Estimates for ideal, clean interfaces

* film of MgPd(110) on Ti2C(100): surrogate r²SCAN+rVV10 ideal work of separation (W_sep) 2.39 J m⁻²
* film of BaNb7O9(001) on NbFeSb(100): surrogate r²SCAN+rVV10 (remark: this method failed a lab check: work of separation) ideal work of separation (W_sep) 1.7 J m⁻²